A fitted model's guesses for possibly hypothetical materials (not first-principles results)

CsCd(PO3)Br2 (P63/mmc) | ML-r2SCAN+rVV10, averaged at 300 K | direction-averaged hole mass 6.3 m_0
In3Ga9Ag4As8S8 (P-4m2) | ML-HSE06 with spin-orbit coupling where it matters, averaged at 300 K, over all directions | average hole effective mass (HSE06) 0.57 m_0
CsGa2RuO6 (Cmcm) | ML-r2SCAN+rVV10 | hole effective mass mh* 5.5 m_0
Rb2Pb2BrClF4 (P-1) | ML-r2SCAN+rVV10 | hole effective mass mh* 1.83 m_0
K2Nd2CrO7 (R-3c) | ML-r2SCAN | hole effective mass mh* 3.6 m_0
Ta5Al2Cr3O20 (Pnc2) | ML-r2SCAN+U | hole effective mass mh* 13.2 m_0
Sr3PbTe4 (Pmmm) | ML-r2SCAN+rVV10 | hole effective mass mh* 0.46 m_0
Rb3MoF8 (Cmc21) | ML-r2SCAN+U | hole effective mass mh* 26.5 m_0
Tl3TiF7 (Pnna) | ML-r2SCAN+U | hole effective mass mh* 2.12 m_0
Cr2In2Ga4Te3S9 (P21) | ML-r2SCAN | hole effective mass mh* 2.69 m_0
Ba2BiPuO6 (C2/m) | ML-r2SCAN+U | hole effective mass mh* 3.4 m_0
K3InI4 (Cmmm) | ML-r2SCAN+rVV10 | hole effective mass mh* 3.05 m_0
Ce4B2Sb2IBr3O10 (Amm2) | ML-r2SCAN+rVV10 | hole effective mass mh* 27.7 m_0
Cr2PS6 (P41) | ML-r2SCAN+rVV10 | hole effective mass mh* 5.7 m_0
BeCdH2F2 (P-3) | ML-r2SCAN | hole effective mass mh* 1.65 m_0
La3Ge6N11 (P4bm) | ML-r2SCAN | hole effective mass mh* 1.92 m_0
TbNbO4 (C2/c) | ML-r2SCAN+rVV10 | hole effective mass mh* 2.14 m_0
K3YCl6 (C2) | ML-r2SCAN+rVV10 | hole effective mass mh* 9.0 m_0
Rb5TlCl6 (C2/m) | ML-r2SCAN+rVV10 | hole effective mass mh* 9.3 m_0
Y2Ag2SeS3 (Cm) | ML-r2SCAN+rVV10 | hole effective mass mh* 0.62 m_0
TlCaTeBr (R3m) | ML-r2SCAN+rVV10 | hole effective mass mh* 0.61 m_0
KCaI3 (Pmma) | ML-r2SCAN+rVV10 | hole effective mass mh* 1.83 m_0
SrHf4(PO4)6 (R-3) | ML-HSE06 + spin-orbit coupling | hole effective mass mh* 16.7 m_0
K6Zr2OS6 (P21/c) | ML-r2SCAN+rVV10 | hole effective mass mh* 10.7 m_0